Estimated by a model fitted to DFT

At the ML-estimated r²SCAN+rVV10 level, a TaB2(10-11)/AlAs(110) stack (remark: this method failed a lab check: work of separation) shows a work of separation of 1.4 J/m2.
According to ML-estimated r²SCAN+rVV10, P63/mmc TaS2(0001) on I-42d AgAlSe2(110) (remark: this method failed a lab check: work of separation) has a work of separation of 0.3 J/m2.